A fitted model's guesses for materials that may not exist.

| compound | space group | method | speed of longitudinal sound waves [km s⁻¹] |
|---|---|---|---|
| Y2CuZn7 | P-4m2 | ML-r2SCAN meta-GGA | 4.24 |